Within ML-r2SCAN, PdZr11O24 [P21/c] is found to have a bulk modulus K of 190 GPa.
Within ML-r2SCAN, MgGa2 [Cmcm, no. 63] is found to have a Drude plasma frequency of 7.4 eV.